Surrogate-model predictions

{"compound": "monoclinic HfO2", "space_group": "P21/c", "system": "silver substituting for hafnium next to niobium substituting for hafnium (AgHf–NbHf)", "method": "ML-estimated HSE", "remark": "shallow levels aren't counted", "trap level E_t − E_v (4-/3-) [eV]": 5.24}
{"compound": "ZrHfO4", "space_group": "Pc", "system": "rhenium substituting for hafnium next to a missing zirconium atom (ReHf–VZr), compositionally ordered alloy", "method": "estimated HSE", "remark": "shallow levels aren't counted", "trap level E_t − E_v (5-/4-) [eV]": 5.14}
{"compound": "α-Al2O3", "system": "hafnium substituting for aluminum next to the potassium interstitial (Hf_{Al}–K_{i})", "method": "ML-estimated HSE", "remark": "shallow levels aren't counted", "trap level E_t − E_v (-/0) [eV]": 7.59}
{"compound": "4H-SiC", "system": "hydrogen substituting for silicon next to magnesium substituting for silicon (HSi–MgSi)", "method": "surrogate HSE", "remark": "shallow levels aren't counted", "trap level E_t − E_v (4-/3-) [eV]": 2.65}
{"compound": "baddeleyite (ZrO2)", "system": "gallium substituting for zirconium next to sulfur substituting for oxygen (GaZr–SO)", "method": "estimated HSE", "remark": "shallow levels aren't counted", "trap level E_t − E_v (+/3+) [eV]": 1.94}